Neural-network predictions for known or invented materials.

When the YPO4 (100) [I41/amd]/BeS (111)B [F-43m] interface, lattice match 2 is calculated with ML-r2SCAN+rVV10 (remark: this method failed a lab check), the work of interfacial separation is 0.97 J m-2.

We ran ML-DFT-HSE06 on K8 Mo1 N1 O23 Ta7 in P4mm and found that its predicted energy band gap is 2.45 eV.

When amorphous Sn79Mg21 oxide is calculated with ML-DFT-r2SCAN (remark: a learned potential made the glass), the zero-frequency dielectric constant is 14.0.

When N1 O7 Ti1 V1 in Imm2 is calculated with ML-DFT-HSE06, the predicted energy band gap is 3.32 eV.